* tetragonal Ta₃GaGe₄As (space group P4mm): ML-r2SCAN+rVV10, quasi-harmonic to first order mean linear thermal expansion coefficient at 300 K from r2SCAN 8.7 ×10⁻⁶ K⁻¹
* rhombohedral ordered Zr₀.₇₅Ti₀.₂₅S(011̄8) surface (space group R3̄m): ML-RPBE DFT (RPBE) adsorption energy for C* 2.59 eV
* Mg4Ti2Nb2Tc2O17 (space group P63mc): ML-DFT-r2SCAN shear modulus μ 83 GPa
* monoclinic Zr₃Sn₃Ge₃O₁₆(0 1 0) surface (space group P2₁/c): ML-DFT-r2SCAN ionization potential (IP) 6.14 eV
* amorphous silicon gallium oxide (Ga/(Si+Ga) = 0.2): ML-r2SCAN+rVV10 (remark: a learned potential made the glass) formation energy -2.76 eV per atom
* a-SiO₂/(Yb,B)Ox/a-HfO₂ (Yb:B = 75:25 in the interlayer): ML-DFT-r2SCAN (remark: a learned potential made the glass; this method failed a lab check; the HfO2 is largely crystalline) threshold voltage shift ΔVth -0.228 V
* triclinic Ga₆As₄O₁₅(0 1 0) surface (space group P1̄), from the bulk band edges: ML-DFT-HSE06 ionization potential (IP) 7.29 eV
* hexagonal Ir₃Pt₂P₂ (space group P6₃/mmc): ML-PBEsol+SOC resistivity ρ at 300 K 21.6 μΩ·cm
* triclinic Mg₃Cd₈CaPt₁₂ (space group P1): ML-HSEsol estimated band gap 0.00 eV
* Mg3Se2S (space group Cc), N on S's site: ML-DFT-HSE06 (remark: further charges may be stable) transition level ε(1−/0) measured from the VBM 0.93 eV
* junction between β-Al₁.₅In₀.₂₅Ga₀.₂₅O₃ and β-Al₀.₅In₀.₂₅Ga₁.₂₅O₃, (2̄01) orientation, at the in-plane lattice constant of β-Al₀.₅Ga₁.₅O₃: an ML model of a dielectric-dependent hybrid+SOC (remark: this method failed a lab check) valence band offset Ev(β-Al₁.₅In₀.₂₅Ga₀.₂₅O₃) − Ev(β-Al₀.₅In₀.₂₅Ga₁.₂₅O₃) -0.34 eV
* junction between BiLuO₃ and LaAl₀.₅Lu₀.₅O₃, (001) orientation, at the in-plane lattice constant of CaZr₀.₅Sn₀.₅O₃: an ML model of a dielectric-dependent hybrid+SOC (remark: this method failed a lab check) conduction band offset Ec(LaAl₀.₅Lu₀.₅O₃) − Ec(BiLuO₃) 2.10 eV
* tetragonal AgAlCr₄Se₈ (space group I4/m): ML-DFT-r2SCAN electron band mass 1.00 m_e
* orthorhombic Mo₃CrRh₁₁Pt (space group Pmm2): ML-DFT-r2SCAN shear modulus μ 137 GPa
* bcc tantalum metal, dilute Ru impurity: ML-DFT-r2SCAN heat of solution ΔH_sol from the pure element -1.34 eV
* tetragonal Y₂MgSe₃ (space group I4/mmm): ML-DFT-HSE06 estimated band gap 0.00 eV
* triclinic Sr₆Sc₃In₂GaS₁₅ (space group P1̄), Cl-for-S substitution (ClS): ML-DFT-HSE06 (remark: further charges may be stable) transition level ε(0/1+) measured from the VBM 2.75 eV
* Sr2CaLaIr (space group P4/mmm): ML-DFT-r2SCAN Drude plasma frequency 2.76 eV
* orthorhombic Mn₁₄Mo₂₁C₆N₄ (space group Pmn2₁): ML-DFT-r2SCAN shear modulus μ 123 GPa
* 1L MoS₂ contacted by Cd (0001): ML-r2SCAN+rVV10 with HSE06 band edges (remark: this method failed a lab check) electron Schottky barrier 0.23 eV
* tetragonal Sc₂O₂Te (space group I4/mmm): ML-QSGW estimated band gap 1.32 eV
* cubic LiBCl₄ (space group F4̄3m): ML-r2SCAN0 high-frequency dielectric constant 2.29
* orthorhombic Mn₄SiCu(1 0 0) surface (space group Imma): ML-DFT-r2SCAN surface formation energy 1.65 J m⁻²
* film of crystalline TiAl on a-HfSiO₄, with 7 O/nm² at the interface: ML-DFT-r2SCAN (remark: a learned potential made the glass; this method failed a lab check) effective work function of the metal on the dielectric 4.05 eV
* amorphous N2Se3 on GaN: ML-r2SCAN with hybrid band edges (remark: a learned potential made the glass; this method failed a lab check) conduction band offset (N₂Se₃ relative to GaN) 1.32 eV
* orthorhombic Ti₃Nb₂AlGa₄Pt₉ (space group Pmc2₁): ML-DFT-r2SCAN estimated band gap 0.00 eV
* rhombohedral Bi₄TiSe₄S₄ (space group R3m): ML-r2SCAN+rVV10 formation energy per atom -0.60 eV per atom
* film of P6₃/mmc Ru (101̄0) on F4̄3m GaAs (110): ML-r2SCAN+rVV10 (remark: this method failed a lab check) ideal work of separation (W_sep) 2.98 J m⁻²
* 1L GaTe contacted by Ca₂N: ML-r2SCAN+rVV10 with HSE06 band edges (remark: this method failed a lab check) electron Schottky barrier 0.48 eV
* amorphous Si–Te–Se (24 at.% Si, 51 at.% Te and 25 at.% Se): ML-r2SCAN+rVV10 (remark: a learned potential made the glass) formation energy -0.10 eV per atom
* 1L MoSSe (Se side down) contacted by Ru (101̄0): ML-r2SCAN+rVV10 with HSE06 band edges (remark: this method failed a lab check) electron Schottky barrier 0.96 eV
* orthorhombic La₂Rh₃Ge₅ (space group Ibam), Rh/Ge site exchange, charge: 0: ML-DFT-r2SCAN energy cost of swapping two nearby atoms 1.12 eV